Crystal  Symmetry  Method  Refractive index at 589 nm (along c)
BMgPrO6  P-31c  ML-r²SCAN shifted to the HSE06 gap  1.80